Compound	Space group	System	Theory	Remark	Result
pyrite-type copper disulfide (100)/cubic cadmium fluoride (110) Schottky contact	-	-	ML-r2SCAN+rVV10 with HSE06 band edges	this method failed a lab check	n-SBH 2.1 eV
Na2Pb3I8	C2/m	(001) surface	ML-r²SCAN	-	surface formation energy 0.1 J/m^2
Bi2Sn8S5	P21	-	ML-r²SCAN	-	bulk elastic modulus 24 GPa
Ti2Mg5Zr	P31, no. 144	-	ML-r²SCAN	-	bulk elastic modulus 58 GPa
Ni3Cu on top of alumina	-	-	ML-r²SCAN	a learned potential made the glass; this method failed a lab check	effective work function 4.4 eV
CrAs3O9	P21/c	(010) surface	ML-r2SCAN+U	-	surface formation energy 0.7 J/m^2
CrTe6Cl3	R-3c, no. 167	for T = 300 K	ML-r2SCAN+rVV10	-	κ_L (isotopically pure) 1.2 W/(m K)
WPtCu(001)	P4/nmm, no. 129	-	an ML model of the study of adsorption in HSE06+D4 (starting from r2SCAN's structures)	-	HSE06+D4 adsorption energy of fluorine -0.1 eV